Surrogate-model predictions

crystal & symmetry & system & functional & remark & result \\
\hline
beta-N$_4$Si$_3$ & - & $\mathrm{C_{i}}$-$\mathrm{P_{Si}}$ & surrogate HSE & - & binding energy E$_b$ for $\mathrm{P_{Si}}^{1+}$ + $\mathrm{C_{i}}^{2-}$ -> ($\mathrm{P_{Si}}$–$\mathrm{C_{i}}$)$^{1-}$ (positive if bound) 2.61 eV \\
SeZn & - & $\mathrm{P_{Zn}}$-$\mathrm{As_{Zn}}$ & estimated HSE & - & binding energy E$_b$ for neutral defects (positive if bound) 0.85 eV \\
A-La$_2$O$_3$ & - & $\mathrm{H_{i}}$-$\mathrm{Zr_{La}}$ & ML-HSE & shallow levels aren't counted & (2+/0) transition level above the valence band 3.33 eV \\
theta-Al2O3 & C2/m & Si on Al's site next to interstitial Cr & ML-estimated HSE & - & binding energy E$_b$ for $\mathrm{Si_{Al}}^{0}$ + $\mathrm{Cr_{i}}^{0}$ -> ($\mathrm{Si_{Al}}$–$\mathrm{Cr_{i}}$)$^{0}$ (positive if bound) 1.18 eV \\
monoclinic HfO$_2$ & - & hafnium-vacancy-assisted migration of hafnium-site rhenium, 1- charge state & ML-estimated HSE & - & migration barrier 3.63 eV \\
Si & - & $\mathrm{Cr_{i}}$-$\mathrm{As_{Si}}$ & ML-HSE & - & binding energy E$_b$ for $\mathrm{As_{Si}}^{1+}$ + $\mathrm{Cr_{i}}^{0}$ + e⁻ -> ($\mathrm{As_{Si}}$–$\mathrm{Cr_{i}}$)$^{0}$ (positive if bound) 0.16 eV \\
2H-MoS$_2$ & P6$_3$/mmc & pair made of vanadium in an interstitial position and aluminum replacing molybdenum & ML-predicted HSE & - & binding energy E$_b$ for neutral defects (positive if bound) 3.83 eV \\
monoclinic GaInO$_4$Zn & P2/m & $\mathrm{Mn_{i}}$-$\mathrm{B_{In}}$, compositionally ordered alloy & ML-predicted HSE & - & binding energy E$_b$ for $\mathrm{B_{In}}^{0}$ + $\mathrm{Mn_{i}}^{2+}$ -> ($\mathrm{B_{In}}$–$\mathrm{Mn_{i}}$)$^{2+}$ (positive if bound) 1.39 eV \\
low quartz (O$_2$Si) & - & $\mathrm{H_{i}}$-$\mathrm{Sb_{Si}}$ & ML-estimated HSE & - & binding energy E$_b$ for $\mathrm{Sb_{Si}}^{1-}$ + $\mathrm{H_{i}}^{1+}$ -> ($\mathrm{Sb_{Si}}$–$\mathrm{H_{i}}$)$^{0}$ (positive if bound) 3.07 eV \\
CdTe & - & $\mathrm{Fe_{i}}$-$\mathrm{N_{Te}}$ & ML-predicted HSE & - & binding energy E$_b$ for $\mathrm{N_{Te}}^{1-}$ + $\mathrm{Fe_{i}}^{2+}$ -> ($\mathrm{N_{Te}}$–$\mathrm{Fe_{i}}$)$^{1+}$ (positive if bound) 1.1 eV \\
bixbyite In$_2$O$_3$ & - & $\mathrm{Ni_{i}}$ diffusion, neutral charge state & ML-predicted r²SCAN & - & migration barrier 0.99 eV \\
monoclinic ZrO2 & P21/c & Ga on Zr's site next to In on Zr's site & surrogate HSE & - & binding energy E$_b$ for $\mathrm{Ga_{Zr}}^{0}$ + $\mathrm{In_{Zr}}^{0}$ -> ($\mathrm{Ga_{Zr}}$–$\mathrm{In_{Zr}}$)$^{0}$ (positive if bound) 1.36 eV \\
AlN & - & $\mathrm{V_{N}}$-$\mathrm{Mn_{Al}}$ & surrogate HSE & - & binding energy E$_b$ for $\mathrm{Mn_{Al}}^{0}$ + $\mathrm{V_{N}}^{1+}$ -> ($\mathrm{Mn_{Al}}$–$\mathrm{V_{N}}$)$^{1+}$ (positive if bound) 0.96 eV \\
Nb & - & niobium-vacancy-assisted migration of niobium-site platinum & ML-estimated r²SCAN & - & migration barrier 1.38 eV \\
cubic C & Fd-3m & $\mathrm{V_{C}}$-$\mathrm{Ge_{C}}$ & ML-HSE & shallow levels aren't counted & (1−/2−) double acceptor level above the valence band 3.04 eV \\
diamond-cubic Ge & Fd-3m & N on Ge's site next to O on Ge's site & ML-predicted HSE & - & binding energy E$_b$ for $\mathrm{N_{Ge}}^{1-}$ + $\mathrm{O_{Ge}}^{0}$ -> ($\mathrm{N_{Ge}}$–$\mathrm{O_{Ge}}$)$^{1-}$ (positive if bound) 1.88 eV \\
GaSb & - & $\mathrm{Be_{Ga}}$-$\mathrm{Al_{Ga}}$ & ML-estimated HSE & - & binding energy E$_b$ for neutral defects (positive if bound) -0.02 eV \\
wurtzite GaN & P63mc & Ca on Ga's site next to Si on N's site & ML-predicted HSE & - & binding energy E$_b$ for $\mathrm{Ca_{Ga}}^{0}$ + $\mathrm{Si_{N}}^{2+}$ -> ($\mathrm{Ca_{Ga}}$–$\mathrm{Si_{N}}$)$^{2+}$ (positive if bound) 2.58 eV \\
rutile SnO2 & P42/mnm & Si on Sn's site next to W on Sn's site & estimated HSE & - & binding energy E$_b$ for neutral defects (positive if bound) 0.14 eV \\
zinc-blende GaAs & F-43m & vacancy of Ga next to interstitial Na & ML-HSE & - & binding energy E$_b$ for $\mathrm{V_{Ga}}^{1-}$ + $\mathrm{Na_{i}}^{1+}$ -> ($\mathrm{V_{Ga}}$–$\mathrm{Na_{i}}$)$^{0}$ (positive if bound) 0.64 eV \\
tetragonal O$_3$SrTi & - & $\mathrm{Sc_{Ti}}$-$\mathrm{Mn_{Ti}}$ & surrogate HSE & shallow levels aren't counted & (1+/0) donor level below the conduction band 2.81 eV \\
monoclinic HfO$_4$Zr & Pc & $\mathrm{Sb_{Zr}}$-$\mathrm{N_{O}}$, compositionally ordered alloy & surrogate HSE & - & binding energy E$_b$ for $\mathrm{N_{O}}^{1+}$ + $\mathrm{Sb_{Zr}}^{1+}$ -> ($\mathrm{N_{O}}$–$\mathrm{Sb_{Zr}}$)$^{2+}$ (positive if bound) 0.32 eV \\
GaP & - & $\mathrm{P_{i}}$-$\mathrm{Hf_{Ga}}$ & estimated HSE & - & binding energy E$_b$ for neutral defects (positive if bound) 1.97 eV \\
α-quartz GeO2 & P3121 & vacancy of O next to interstitial Na & ML-HSE & shallow levels aren't counted & (3+/1+) transition level above the valence band 1.98 eV \\
4H-SiC & P63mc & As on C's site next to N on C's site & ML-estimated HSE & - & binding energy E$_b$ for $\mathrm{As_{C}}^{1+}$ + $\mathrm{N_{C}}^{1+}$ + 2 e⁻ -> ($\mathrm{As_{C}}$–$\mathrm{N_{C}}$)$^{0}$ (positive if bound) 0.43 eV \\
β-Ga$_2$O$_3$ & - & $\mathrm{H_{i}}$-$\mathrm{Sb_{Ga}}$ & ML-HSE & - & binding energy E$_b$ for $\mathrm{Sb_{Ga}}^{2+}$ + $\mathrm{H_{i}}^{1+}$ -> ($\mathrm{Sb_{Ga}}$–$\mathrm{H_{i}}$)$^{3+}$ (positive if bound) -0.71 eV \\
h-BN & P6$_3$/mmc & $\mathrm{Si_{B}}$-$\mathrm{Cd_{B}}$ & estimated HSE & - & binding energy E$_b$ for E$_F$ at the CBM (positive if bound) 0.38 eV \\
cuprite Cu$_2$O & - & $\mathrm{S_{i}}$ diffusion, neutral charge state & surrogate r²SCAN & - & migration barrier 0.42 eV \\
CaF2 & Fm-3m & Cu on Ca's site next to interstitial H & estimated HSE & shallow levels aren't counted & (1+/0) donor level below the conduction band 6.58 eV \\
zinc-blende AsB & - & $\mathrm{C_{i}}$ diffusion, 1- charge state & estimated r²SCAN & - & migration barrier 1.19 eV \\
zircon (O$_4$SiZr) & - & $\mathrm{C_{i}}$-$\mathrm{Nb_{Zr}}$ & ML-predicted HSE & shallow levels aren't counted & (1+/0) donor level above the valence band 3.64 eV \\
zinc-blende GeSi & - & $\mathrm{Sc_{Si}}$-$\mathrm{F_{Si}}$, compositionally ordered alloy & ML-HSE & shallow levels aren't counted & (1−/2−) double acceptor level above the valence band 0.95 eV \\